Surrogate-model predictions

Compound & Space group & Case & Method & Migration barrier [eV] \\
\hline
hafnium oxide & P2$_{1}$/c & C–vacancy pair moving on the O sublattice, monoclinic, q = +2 & ML-r²SCAN & 2.39 \\